A fitted model's guesses for known or invented materials (not simulated directly)

crystal  symmetry  system  method  remark  ionization energy [eV]
monoclinic La₃Y₃AlSb₇O₂₇ (010) surface  No. 14  -  ML-r²SCAN+rVV10  -  5.97
triclinic As₂F₄ (010) surface  No. 2  -  ML-r²SCAN+D4  -  6.59
monoclinic Ba₂AcUO₆ (011) surface  No. 14  -  ML-DFT (r2SCAN)  -  2.34
rhombohedral sodium lanthanum oxide (101̄4) surface  No. 166  -  ML-r²SCAN+rVV10  -  4.12
HoV3O9  P21/m  (101) surface  ML-DFT (r2SCAN)  4f levels left out  7.95
monoclinic Nb₂U₂O₁₁ (001) surface  No. 12  -  ML-r²SCAN+rVV10  -  8.36
monoclinic Li₃GdBr₆ (101) surface  No. 14  -  ML-DFT (r2SCAN)  -  7.36
Bi4(O2)F10  P-1  (010) surface  ML-r²SCAN+rVV10  -  7.20
orthorhombic Cs₃Ca₇Cl₂F₁₅ (130) surface  No. 65  -  ML-DFT (r2SCAN)  -  6.18
trigonal sodium hexafluorohafnate (011̄1) surface  No. 164  -  ML-DFT (r2SCAN)  -  9.42
orthorhombic Ga₃PSe₃ (101) surface  No. 31  -  ML-DFT (r2SCAN)  -  5.83
tetragonal Ga₄SnSb₂S (213) surface  No. 121  -  ML-r²SCAN+rVV10  -  4.85